Values estimated by a neural network.

Pnnm CrB4(001)/P-3m1 SiTe2(10-10) junction
functional: ML-r²SCAN+rVV10
contact potential: 0.08 eV